Output of a DFT surrogate for known or invented materials

[ML-DFT (r2SCAN)] Mg3BeTe4 [R3m]: electronic permittivity by r2SCAN = 5.44
[ML-DFT (r2SCAN)] Na₂MnNp₂S₆ [Aem2]: electronic permittivity by r2SCAN = 6.55
[ML-hybrid DFT (HSE06)] Na₃Ca₂US₆ [C2/m]: electronic permittivity = 4.45
[ML-DFT (r2SCAN)] Ba3Ga2Si4O14 [P321]: electronic permittivity = 3.09